Surrogate-model predictions

crystal, method, remark, work of separation W_sep [J/m^2]
Pt(111) (Fm-3m) grown on Y5Si3(10-10) (P6_3/mcm), ML-predicted r2SCAN+rVV10, -, 4.63
NbN(10-10) (P-6m2) grown on V3S(110) (I-42m), ML-predicted r2SCAN+rVV10, -, 3.45
AlSb(110) (F-43m) grown on Sr2GeSe4(010) (Ama2), ML-predicted r2SCAN+rVV10, -, 0.81
TiN(100) (Fm-3m) grown on HoTl(110) (Pm-3m), ML-predicted r2SCAN+rVV10, -, 1.64
Tl(0001) (P6_3/mmc) grown on ScAl3(111) (Pm-3m), ML-predicted r2SCAN+rVV10, -, 1.3
P63/mmc Zr(10-10) on Pm-3m TiRe(110), ML-predicted r2SCAN+rVV10, -, 4.57
Sc2C(0001) (P-3m1) grown on CoAl2O4(111) (Fd-3m), ML-predicted r2SCAN+rVV10, this method failed a lab check: work of separation, 2.74
P4/mbm V3B2(110) on F-43m LiAlSi(110), ML-predicted r2SCAN+rVV10, this method failed a lab check: work of separation, 3.43
HfC(100) (Fm-3m) grown on GeTe(110) (Fm-3m), ML-predicted r2SCAN+rVV10, this method failed a lab check: work of separation, 1.05
P63mc InN(0001)A on Pnma BaH2(001), ML-predicted r2SCAN+rVV10, -, 1.3
NaYS2(0001) (R-3m) grown on NaHoS2(10-11) (R-3m), ML-predicted r2SCAN+rVV10, -, 0.75
NbTe4(110) (P4/mcc) grown on Ta3S2(010) (Aem2), ML-predicted r2SCAN+rVV10, -, 0.26
NbIr(110) (P4/mmm) grown on Tm(10-10) (P6_3/mmc), ML-predicted r2SCAN+rVV10, -, 3.83
Fm-3m Th(100) on Fddd RuGa2(010), ML-predicted r2SCAN+rVV10, this method failed a lab check: work of separation, 3.05
NiSi2(111) (Fm-3m) grown on SrCu2O2(100) (I4_1/amd), ML-predicted r2SCAN+rVV10, this method failed a lab check: work of separation, 1.63
I4/mmm In(110) on P63/mmc Hf(10-11), ML-predicted r2SCAN+rVV10, -, 2.78
LiTl(100) (Pm-3m) grown on KCl(100) (Fm-3m), ML-predicted r2SCAN+rVV10, this method failed a lab check: work of separation, 0.28
LaPb3(100) (Pm-3m) grown on SiS2(110) (Ibam), ML-predicted r2SCAN+rVV10, this method failed a lab check: work of separation, 0.46
Pt2B(0001) (P6_3/mmc) grown on Al6Ge5(10-11) (R-3c), ML-predicted r2SCAN+rVV10, this method failed a lab check: work of separation, 3.15
Cr5B3(112) (I4/mcm) grown on Ba2NF(10-14) (R-3m), ML-predicted r2SCAN+rVV10, this method failed a lab check: work of separation, 2.2
C2/m Ni3Sn4(001) on I4/mcm Ta2Ni(101), ML-predicted r2SCAN+rVV10, -, 3.56
CaZrO3(010) (Pnma) grown on BiOI(001) (P4/nmm), ML-predicted r2SCAN+rVV10, -, 0.49
SrS2(112) (I4/mcm) grown on LuN(100) (Fm-3m), ML-predicted r2SCAN+rVV10, -, 0.77
CdSiAs2(101) (I-42d) grown on SrS(100) (Fm-3m), ML-predicted r2SCAN+rVV10, -, 0.36